Surrogate-model predictions

[ML-DFT-HSE06] zinc-blende GaAs [F-43m, #216], Be-P pair (Be_Ga–P_Ga): binding energy E_b for neutral defects (energy released on pairing) = 1.22 eV
[ML-estimated DFT-HSE06] monoclinic HfO2 [P21/c], Cu on Hf's site next to interstitial K: binding energy E_b for Fermi level at the host's own trapped hole's level (energy released on pairing) = 0.46 eV
[ML-predicted DFT-HSE06] zinc-blende CdTe [F-43m, #216], F-F pair (F_Te–Fᵢ): binding energy E_b for neutral defects (energy released on pairing) = 2.3 eV
[ML-predicted DFT-HSE06] rutile SnO2 [P42/mnm], C on O's site next to Si on Sn's site: binding energy E_b for C_O⁺² + Si_Sn⁰ → (C_O–Si_Sn)⁺² (energy released on pairing) = 1.58 eV
[surrogate DFT-HSE06] hexagonal GaN, Nb-Nb pair (Nb_Ga–Nb_Ga): binding energy E_b for Nb_Ga⁰ + Nb_Ga⁰ → (Nb_Ga–Nb_Ga)⁰ (energy released on pairing) = 0.76 eV
[ML-DFT-HSE06] beta-Si₃N₄, As-P pair (As_N–P_Si): binding energy E_b for As_N⁰ + P_Si⁻³ → (As_N–P_Si)⁻³ (energy released on pairing) = 1.78 eV
[ML-predicted DFT-HSE06] w-AlN, Mg-Li pair (Mg_Al–Liᵢ): binding energy E_b for neutral defects (energy released on pairing) = 5.73 eV
[ML-predicted DFT-HSE06] ceria (CeO₂), Ta-Co pair (Ta_Ce–Coᵢ): binding energy E_b for Ta_Ce⁰ + Coᵢ⁺¹ → (Ta_Ce–Coᵢ)⁺¹ (energy released on pairing) = 0.73 eV
[ML-predicted DFT-HSE06] h-BN [P6₃/mmc, #194], As-K pair (As_N–Kᵢ): binding energy E_b for As_N⁺¹ + Kᵢ⁺¹ → (As_N–Kᵢ)⁺² (energy released on pairing) = -0.61 eV
[ML-estimated DFT-HSE06] alpha-quartz SiO₂, Ga-Sn pair (Ga_O–Sn_Si): binding energy E_b for Ga_O⁻¹ + Sn_Si⁻¹ → (Ga_O–Sn_Si)⁻² (energy released on pairing) = -0.3 eV
[ML-predicted DFT-HSE06] cubic Sc₂O₃ [Ia-3, #206], Te-Co pair (Te_O–Coᵢ): binding energy E_b for Te_O⁺⁴ + Coᵢ⁺³ → (Te_O–Coᵢ)⁺⁷ (energy released on pairing) = -2.17 eV
[ML-DFT-HSE06] diamond (C), Pt-Sc pair (Pt_C–Sc_C): binding energy E_b for Pt_C⁺¹ + Sc_C⁺¹ → (Pt_C–Sc_C)⁺² (energy released on pairing) = 4.38 eV
[ML-estimated DFT-HSE06] diamond-cubic Ge [Fd-3m], As on Ge's site next to interstitial Ni: binding energy E_b for As_Ge⁺¹ + Niᵢ⁰ → (As_Ge–Niᵢ)⁺¹ (energy released on pairing) = -0.01 eV
[estimated DFT-HSE06] tetragonal SrTiO₃, C-Mn pair (Cᵢ–Mnᵢ): binding energy E_b for Cᵢ⁺¹ + Mnᵢ⁰ → (Cᵢ–Mnᵢ)⁺¹ (energy released on pairing) = 0.66 eV
[ML-DFT-HSE06] alpha-SnO, C-C pair (C_O–Cᵢ): binding energy E_b for neutral defects (energy released on pairing) = 1.45 eV
[ML-predicted DFT-HSE06] c-Si, Ag-C pair (Ag_Si–C_Si): binding energy E_b for Ag_Si⁻¹ + C_Si⁰ → (Ag_Si–C_Si)⁻¹ (energy released on pairing) = 0.91 eV
[ML-DFT-HSE06] A-La₂O₃, Si-H pair (Si_La–Hᵢ): binding energy E_b for Si_La⁺¹ + Hᵢ⁺¹ → (Si_La–Hᵢ)⁺² (energy released on pairing) = 0.67 eV
[surrogate DFT-HSE06] wurtzite ZnO [P63mc], Br on O's site next to S on O's site: binding energy E_b for Br_O⁺¹ + S_O⁰ → (Br_O–S_O)⁺¹ (energy released on pairing) = -0.02 eV
[estimated DFT-HSE06] Si2N2O [Cmc21], In on Si's site next to interstitial K: binding energy E_b for neutral defects (energy released on pairing) = 6.18 eV
[estimated DFT-HSE06] bixbyite In₂O₃, C-Hf pair (C_In–Hf_In): binding energy E_b for neutral defects (energy released on pairing) = 0.18 eV
[surrogate DFT-HSE06] cubic InP [F-43m, #216], Ga-Si pair (Ga_P–Si_In): binding energy E_b for Ga_P⁻² + Si_In⁺¹ → (Ga_P–Si_In)⁻¹ (energy released on pairing) = 1 eV
[ML-estimated DFT-HSE06] InGaZnO₄ [P2/m, #10], Hf-Lu pair (Hf_In–Lu_Ga), ordered alloy: binding energy E_b for Fermi level at the valence band maximum (energy released on pairing) = 0.05 eV
[surrogate DFT-HSE06] bromellite (BeO), Ga-Se pair (Ga_Be–Se_O): binding energy E_b for Fermi level at the conduction band minimum (energy released on pairing) = 0.47 eV
[estimated DFT-HSE06] monoclinic Ga₂O₃, Fe-Mn pair (Fe_Ga–Mnᵢ): binding energy E_b for Fe_Ga⁰ + Mnᵢ⁺² → (Fe_Ga–Mnᵢ)⁺² (energy released on pairing) = 0.2 eV
[ML-predicted DFT-HSE06] sapphire (Al₂O₃), Ge-Li pair (Ge_Al–Li_Al): binding energy E_b for Ge_Al⁺¹ + Li_Al⁻¹ → (Ge_Al–Li_Al)⁰ (energy released on pairing) = 0.79 eV
[ML-estimated DFT-HSE06] hafnon (HfSiO₄), In-W pair (In_Si–W_Hf): binding energy E_b for In_Si⁻¹ + W_Hf⁻³ → (In_Si–W_Hf)⁻⁴ (energy released on pairing) = -0.58 eV
[ML-estimated DFT-HSE06] zircon-type ZrSiO₄, Be-S pair (Be_Zr–S_O): binding energy E_b for Be_Zr⁻² + S_O⁺² → (Be_Zr–S_O)⁰ (energy released on pairing) = 3.27 eV
[ML-DFT-HSE06] 2H-MoS2 [P63/mmc], P on Mo's site next to interstitial Cl: binding energy E_b for P_Mo⁻¹ + Clᵢ⁺¹ → (P_Mo–Clᵢ)⁰ (energy released on pairing) = 1.29 eV
[ML-predicted DFT-HSE06] rutile GeO₂ [P4₂/mnm, #136], As-Mn pair (As_Ge–Mn_Ge): binding energy E_b for As_Ge⁺¹ + Mn_Ge⁻¹ → (As_Ge–Mn_Ge)⁰ (energy released on pairing) = 0.7 eV
[surrogate DFT-HSE06] zinc-blende GaSb [F-43m], Be on Ga's site next to interstitial N: binding energy E_b for neutral defects (energy released on pairing) = 1.04 eV
[ML-DFT-HSE06] cubic BAs [F-43m, #216], Hf-K pair (Hf_B–K_B): binding energy E_b for Hf_B⁺¹ + K_B⁰ → (Hf_B–K_B)⁺¹ (energy released on pairing) = 0.52 eV
[surrogate DFT-HSE06] rock-salt MgO, Al-C pair (Al_Mg–C_O): binding energy E_b for Al_Mg⁺¹ + C_O⁺⁴ → (Al_Mg–C_O)⁺⁵ (energy released on pairing) = -1.05 eV